Neural-network predictions (not simulated directly).

Mg$_2$Pt$_2$Y (space group #36) was studied in ML-r2SCAN, where its predicted band gap equals 0.0 eV.

IrLaV$_4$ (space group #164) was studied in ML-r2SCAN, where its predicted band gap equals 0.0 eV.

Within ML-r2SCAN+rVV10, Ce$_5$N$_3$ (space group #166) is found to have a predicted band gap of 0.0 eV.

Ag$_4$Ca$_3$Pd$_4$ (space group #71) was studied in ML-r2SCAN, where its predicted band gap equals 0.0 eV.

Al$_3$BBe$_2$O$_8$ (space group #15) was studied in ML-r2SCAN, where its predicted band gap equals 7.2 eV.

Cl$_3$F$_{10}$K$_3$Sn$_5$ (space group #63) was studied in ML-r2SCAN+rVV10, where its predicted band gap equals 3.4 eV.

MgNi$_2$Ti$_2$ (space group #127) was studied in ML-r2SCAN, where its predicted band gap equals 0.0 eV.

Within ML-r2SCAN, Cd$_6$Cr$_2$O$_5$Se$_6$Si (space group #51) is found to have a predicted band gap of 0.4 eV.

Within ML-r2SCAN, Co$_2$CuGe$_2$ (space group #51) is found to have a predicted band gap of 0.0 eV.

Mg3Al3Zn7Au4 (space group C2) was studied in ML-r2SCAN, where its predicted band gap equals 0.0 eV.

Within ML-r2SCAN+U, ZrTiMnSnO8 (space group P-43m) is found to have a predicted band gap of 2.1 eV.

Within ML-r2SCAN, Cu$_2$La$_6$Sn (space group #71) is found to have a predicted band gap of 0.0 eV.

Within ML-r2SCAN, AuCa$_2$La (space group #62) is found to have a predicted band gap of 0.0 eV.

Within ML-r2SCAN, IrNi$_2$Y$_2$ (space group #15) is found to have a predicted band gap of 0.0 eV.

CaMg$_2$P$_2$ (space group #194) was studied in ML-r2SCAN+rVV10, where its predicted band gap equals 1.7 eV.

ordered Ba$_{0.5}$Sr$_{0.5}$LiNb$_2$O$_6$ (space group #146) was studied in ML-PBEsol, where its predicted band gap equals 0.0 eV.